According to ML-r2SCAN+rVV10 with HSE06 band edges, the orthorhombic TiGe$_2$(111)/tetragonal NbO$_2$(100) contact (remark: this method failed a lab check) has a Φ$_{Bn}$ of 0.47 eV.
According to ML-r²SCAN, the (10-1) surface of Pd$_2$Rh$_5$Fe$_4$ in C2/m has a surface formation energy of 2.13 J m⁻².
At the ML-r²SCAN level, SrMgCoN2 in C2/m shows an effective mass of a hole (m*$_h$) of 3.12 mₑ.
At the ML-HSE06 + SOC level, the junction between ZnS$_{0.875}$Te$_{0.125}$ and In$_{0.1875}$Al$_{0.75}$Ga$_{0.0625}$P (substrate: GaAs(001)) (remark: this method failed a lab check) shows a valence-band offset (ZnS$_{0.875}$Te$_{0.125}$ minus In$_{0.1875}$Al$_{0.75}$Ga$_{0.0625}$P) of -0.14 eV.
According to ML-r2SCAN+rVV10, a cubic MgAu(110)/hexagonal MoS$_2$(0001) junction (remark: this method failed a lab check) has a work per unit area to separate the interface into two free surfaces of 0.58 J m⁻².
At the ML-RPBE level, the (010) surface of PdMg$_2$La in Cmcm shows an adsorption energy of atomic hydrogen at the GGA-RPBE level of -0.57 eV.
According to ML-r²SCAN, RbTi$_3$O$_{19}$P$_5$ in Cm has an optical dielectric constant of 3.23.
According to ML-r²SCAN, the (101) surface of Zr6Rh5Ir in Immm has a surface formation energy of 1.75 J m⁻².